melt-quenched amorphous Al0.73Mg0.18Si0.09O1.455 was studied in ML-r2SCAN (remark: a learned potential made the glass), where its formation energy per atom (ΔEf) equals -3.06 eV atom⁻¹.
Within ML-r2SCAN, melt-quenched amorphous Sr0.39Si0.32Ti0.29O1.61 (remark: a learned potential made the glass) is found to have a formation energy per atom (ΔEf) of -3.19 eV atom⁻¹.
amorphous Th55Ti45 oxide was studied in ML-r2SCAN (remark: a learned potential made the glass), where its formation energy per atom (ΔEf) equals -3.00 eV atom⁻¹.
melt-quenched amorphous Si0.81Sc0.19O1.905 was studied in ML-r2SCAN (remark: a learned potential made the glass), where its formation energy per atom (ΔEf) equals -3.03 eV atom⁻¹.
amorphous As28Sb30Ga12Te30 was studied in ML-r²SCAN+D3 (remark: a learned potential made the glass), where its formation energy per atom (ΔEf) equals -0.03 eV atom⁻¹.
Within ML-r²SCAN+D3, melt-quenched amorphous Ge0.41As0.15Se0.44 (remark: a learned potential made the glass) is found to have a formation energy per atom (ΔEf) of -0.08 eV atom⁻¹.
melt-quenched amorphous Si0.82Ta0.18O2.09 was studied in ML-r2SCAN (remark: a learned potential made the glass), where its formation energy per atom (ΔEf) equals -2.92 eV atom⁻¹.
melt-quenched amorphous SiTaSrScOxNy (Si:Ta:Sr:Sc = 50:23:22:5, O:N = 60:40) was studied in ML-r2SCAN (remark: a learned potential made the glass), where its formation energy per atom (ΔEf) equals -2.26 eV atom⁻¹.
melt-quenched amorphous SiAlOxNy (Si:Al = 53:47, O:N = 67:33) was studied in ML-r2SCAN (remark: a learned potential made the glass), where its formation energy per atom (ΔEf) equals -2.31 eV atom⁻¹.
Within ML-r²SCAN+D3, amorphous Ge15Sb8Ga14Se63 (remark: a learned potential made the glass) is found to have a formation energy per atom (ΔEf) of -0.33 eV atom⁻¹.
amorphous Si51Al34Y15 oxynitride with 15% N was studied in ML-r2SCAN (remark: a learned potential made the glass), where its formation energy per atom (ΔEf) equals -2.80 eV atom⁻¹.
Within ML-r2SCAN, melt-quenched amorphous SiTaOxNy (Si:Ta = 79:21, O:N = 90:10) (remark: a learned potential made the glass) is found to have a formation energy per atom (ΔEf) of -2.68 eV atom⁻¹.
Within ML-r2SCAN, melt-quenched amorphous Si0.69Sc0.19La0.12O1.845 (remark: a learned potential made the glass) is found to have a formation energy per atom (ΔEf) of -3.15 eV atom⁻¹.
Within ML-r2SCAN, melt-quenched amorphous Al0.37Si0.33Ta0.3O1.965 (remark: a learned potential made the glass) is found to have a formation energy per atom (ΔEf) of -2.98 eV atom⁻¹.
Within ML-r2SCAN, melt-quenched amorphous AlSiLaOxNy (Al:Si:La = 39:39:22, O:N = 72:28) (remark: a learned potential made the glass) is found to have a formation energy per atom (ΔEf) of -2.63 eV atom⁻¹.
Within ML-r²SCAN+D3, amorphous As38Al12Te50 (remark: a learned potential made the glass) is found to have a formation energy per atom (ΔEf) of -0.02 eV atom⁻¹.
Within ML-r2SCAN, melt-quenched amorphous Al0.52Mg0.41Y0.07O1.295 (remark: a learned potential made the glass) is found to have a formation energy per atom (ΔEf) of -3.06 eV atom⁻¹.
Within ML-r²SCAN+D3, melt-quenched amorphous Ge0.55Si0.1Sb0.07Se0.28 (remark: a learned potential made the glass) is found to have a formation energy per atom (ΔEf) of -0.05 eV atom⁻¹.
Within ML-r²SCAN+D3, melt-quenched amorphous Ge0.27As0.29Te0.15Se0.29 (remark: a learned potential made the glass) is found to have a formation energy per atom (ΔEf) of -0.01 eV atom⁻¹.
melt-quenched amorphous TaSiTiOxNy (Ta:Si:Ti = 49:42:9, O:N = 79:21) was studied in ML-r2SCAN (remark: a learned potential made the glass), where its formation energy per atom (ΔEf) equals -2.48 eV atom⁻¹.
melt-quenched amorphous Y0.55Si0.26Sc0.19O1.63 was studied in ML-r2SCAN (remark: a learned potential made the glass), where its formation energy per atom (ΔEf) equals -3.47 eV atom⁻¹.
Within ML-r²SCAN+D3, melt-quenched amorphous Ga0.06Si0.13Te0.2Se0.61 (remark: a learned potential made the glass) is found to have a formation energy per atom (ΔEf) of -0.19 eV atom⁻¹.
Within ML-r2SCAN, melt-quenched amorphous Si0.5Ta0.32Al0.18O2.07 (remark: a learned potential made the glass) is found to have a formation energy per atom (ΔEf) of -2.95 eV atom⁻¹.
melt-quenched amorphous Ga0.3Si0.08Te0.62 was studied in ML-r²SCAN+D3 (remark: a learned potential made the glass), where its formation energy per atom (ΔEf) equals -0.20 eV atom⁻¹.